Estimates, from a fitted model

Columns: ML-estimated lattice constant a [Å]; ML-estimated H_V [GPa]; ML-estimated Young modulus [GPa]; ML-estimated melting point [K]; ML-estimated bulk modulus K [GPa]
In2Hg5S8 (F-43m, cubic): 9.2 0.99 39.3 1049 47.8
Sr0.995Eu0.005H1.49F0.51 (Fm-3m): 5.49 3.03 69 1267 43.8
Mn2Bi2Te4S (R-3m, rhombohedral): 4.28 0.89 45.0 1038 33.2
Y2HgGe2 (P4/mbm): 7.4 4.14 120 1637 82
La6Ba23Sb (Fm-3m, cubic): 9.8 0.56 16.8 994 11.8
Mn0.85Co0.15 (Im-3m): 4.78 5.00 199 1405 113
MnLu2PdO5 (P4/mbm): 7.3 9.0 174 1949 162
LuFe6.26Ga5.74 (I4/mmm): 7.5 7.3 166 1382 131
K4Al3Ge3ClO12 (P-43n): 8.8 3.83 61 1560 55
Pr0.01Nd0.99S (Fm-3m, cubic): 5.85 3.31 108 2420 84
PbP6S11 (P63mc): 10.1 1.26 29.6 745 19.7
InWClO4 (P4/nmm, tetragonal): 7.4 3.27 52 1290 38.9
CdC2S2(OF)6 (R-3, rhombohedral): 5.21 1.62 19.5 420 11.9
Rb3BIr7Br20 (R-3c, rhombohedral): 11.1 1.42 19.6 733 17.1
LaIr2As2 (P4/nmm, tetragonal): 4.35 5.8 160 1890 152
Al2Te3H6O12 (R3c, rhombohedral): 9.0 4.36 71 830 41.6